# Learned estimates of DFT results for real and hypothetical materials (not first-principles results)

We ran ML-r2SCAN meta-GGA on La14Al2Zn2Te7O19 (space group P63/mmc) and found that its predicted smallest direct gap is 1.99 eV.
When CsFeK5O5Zn (space group P-1) is calculated with ML-r²SCAN+U, the predicted smallest direct gap is 1.87 eV.
When CrF7Fe (space group P21) is calculated with ML-r²SCAN+U+rVV10, the predicted smallest direct gap is 1.18 eV.
When CaN2Pb (space group I-42d) is calculated with ML-r2SCAN meta-GGA, the predicted smallest direct gap is 0.68 eV.
When Ag2Cl5H5Rb2Y2 (space group P1) is calculated with ML-r²SCAN+rVV10, the predicted smallest direct gap is 3.25 eV.
We ran ML-HSE06 hybrid DFT on TaWO5 (space group C2/c) and found that its predicted smallest direct gap is 1.79 eV.
When Lu2OS2 (space group P21/c) is calculated with ML-HSE06 hybrid DFT, the predicted smallest direct gap is 3.84 eV.
We ran ML-HSE06 hybrid DFT on Cl8Cs2Sr3 (space group C2/m) and found that its predicted smallest direct gap is 6.57 eV.
When Ag2O8PoTi3 (space group P31c) is calculated with ML-r²SCAN+U, the predicted smallest direct gap is 1.29 eV.
We ran ML-HSE06 hybrid DFT on AlAsSZn (space group R3m) and found that its predicted smallest direct gap is 2.27 eV.
We ran ML-HSE06 hybrid DFT on Ag9Cd3S13Sb3Sn (space group R3) and found that its predicted smallest direct gap is 1.98 eV.
We ran ML-HSE06 hybrid DFT on AgCs4CuP2 (space group C2/m) and found that its predicted smallest direct gap is 1.59 eV.
We ran ML-HSE06 hybrid DFT on Ag2Cl8MnNa4 (space group C2/m) and found that its predicted smallest direct gap is 4.28 eV.
When RbMg3O6 (space group C2/m) is calculated with ML-HSE06 hybrid DFT, the predicted smallest direct gap is 3.88 eV.
We ran ML-HSE06 hybrid DFT on BaNb2O6 (space group R3m) and found that its predicted smallest direct gap is 4.37 eV.
When Mg3Zn3P4 (space group Pmm2) is calculated with ML-DFT (PBEsol), the predicted smallest direct gap is 0.83 eV.
When NaO8P2Te (space group C2/m) is calculated with ML-r²SCAN+rVV10, the predicted smallest direct gap is 1.29 eV.
When F6IO2Sb (space group P2/c) is calculated with ML-r²SCAN+rVV10, the predicted smallest direct gap is 3.39 eV.
We ran ML-HSE06 hybrid DFT on FrHg2GePd2F11 (space group C2/c) and found that its predicted smallest direct gap is 2.72 eV.
When C17H13RbN3O6 (space group C2) is calculated with ML-r²SCAN+rVV10, the predicted smallest direct gap is 1.87 eV.
We ran ML-r2SCAN meta-GGA on CaMgPb2S6 (space group C2/c) and found that its predicted smallest direct gap is 1.29 eV.
We ran ML-r²SCAN+rVV10 on C5H4N2O5Ba (space group P21/c) and found that its predicted smallest direct gap is 3.67 eV.
We ran ML-HSE06 hybrid DFT on K6O6Pu (space group R-3) and found that its predicted smallest direct gap is 2.75 eV.
When Al6Be15Cu3Hf3S34W (space group P-1) is calculated with ML-HSE06 hybrid DFT, the predicted smallest direct gap is 1.19 eV.